These calculated values have been blurred a little, so none is exact

With approximate hybrid DFT (HSE06), we obtain for La on Hf's site next to Zr on Hf's site in HfO2 [Pca21] (remark: the host may rearrange around La_Hf–Zr_Hf(+2); the host may rearrange around La_Hf(+2)) a complex binding energy for Fermi level at the host's own trapped hole's level (positive means attraction) of -0.04 eV.

With approximate hybrid DFT (HSE06), we obtain for the P-Al pair (P_Ge–Al_Ge) in germanium-I a complex binding energy for EF at the VBM (positive means attraction) of 0.82 eV.

With approximate hybrid DFT (HSE06), we obtain for Be on Ga's site next to Mg on Ga's site in wurtzite GaN [P63mc] a complex binding energy for neutral pair from neutral constituents (positive means attraction) of 0 eV.

Calculations on the H-H pair (H_i–H_i) in α-tin monoxide [P4/nmm] with approximate hybrid DFT (HSE06) yield a complex binding energy for H_i (q = +1) + H_i (q = +1) -> (H_i–H_i) (q = +2) (positive means attraction) of 0.26 eV.

With approximate hybrid DFT (HSE06), we obtain for the Sn-C pair (Sn_In–C_O) in bixbyite indium(III) oxide [Ia-3] (remark: C_O–Sn_In(+5) may not be converged; the host may rearrange around C_O(+4)) a complex binding energy for C_O (q = +4) + Sn_In (q = +1) -> (C_O–Sn_In) (q = +5) (positive means attraction) of -1.07 eV.

With approximate hybrid DFT (HSE06), we obtain for the Mg-Ca pair (Mg_Al–Ca_Al) in wurtzite aluminum nitride a complex binding energy for Ca_Al (q = 0) + Mg_Al (q = -1) -> (Ca_Al–Mg_Al) (q = -1) (positive means attraction) of 0.65 eV.

Calculations on the S-Ga pair (S_O–Ga_Si) in α-quartz silica with approximate hybrid DFT (HSE06) yield a complex binding energy for Ga_Si (q = +1) + S_O (q = +1) -> (Ga_Si–S_O) (q = +2) (positive means attraction) of 4.45 eV.

With approximate hybrid DFT (HSE06), we obtain for the Be-B pair (Be_Si–B_Si) in 4H-silicon carbide [P6_3mc] a complex binding energy for neutral pair from neutral constituents (positive means attraction) of 0.63 eV.

With approximate hybrid DFT (HSE06), we obtain for S on Si's site next to Sb on Si's site in diamond cubic Si [Fd-3m] a complex binding energy for S_Si (q = 0) + Sb_Si (q = +1) -> (S_Si–Sb_Si) (q = +1) (positive means attraction) of 0.94 eV.

Calculations on B on Si's site next to Y on Hf's site in HfSiO4 [I41/amd] with approximate hybrid DFT (HSE06) yield a complex binding energy for EF at the CBM (positive means attraction) of -0.12 eV.

With approximate hybrid DFT (HSE06), we obtain for the Zn-Zn pair (Zn_Ga–Zn_Ga) in zinc-blende gallium arsenide [F-43m] a complex binding energy for Zn_Ga (q = -1) + Zn_Ga (q = -1) -> (Zn_Ga–Zn_Ga) (q = -2) (positive means attraction) of -0.21 eV.

Calculations on the H-Si pair (H_i–Si_Al) in α-aluminum oxide [R-3c] with approximate hybrid DFT (HSE06) (remark: Si_Al–H_i(-2) has rearranged away from the named sites) yield a complex binding energy for Si_Al (q = -1) + H_i (q = -1) -> (Si_Al–H_i) (q = -2) (positive means attraction) of 1.74 eV.